formula; theory; estimated band gap E_g of AlAs₀.₆₂₅Sb₀.₃₇₅ [eV]
AlAs₀.₆₂₅Sb₀.₃₇₅/In₀.₃₇₅Al₀.₆₂₅As₀.₇₅Sb₀.₂₅ heterojunction, coherently strained to (001)-oriented In₀.₆₂₅Al₀.₃₇₅As; ML-HSE06+SOC; 1.46